# Predictions of a model fitted to DFT for known or invented materials

When Bi4Ga2MgO10 (space group R3m, rhombohedral) is calculated with ML-r2SCAN+U and HSE06, the ε∞ is 4.96.